Estimates from a network trained on simulations

crystal  functional  remark  result
orthorhombic Ta₅B₆(010) on a cubic PbTe(100) substrate  ML-r²SCAN+rVV10 with HSE06 band edges  this method failed a lab check  electron barrier -0.3 eV
interface of NaNb₀.₅Sb₀.₅O₃ with Ba₀.₅Sr₀.₅TiO₃, strained to NdScO₃ (001)  an ML model of a dielectric-dependent hybrid + spin-orbit coupling  this method failed a lab check  electron barrier from the first layer into the second -0.4 eV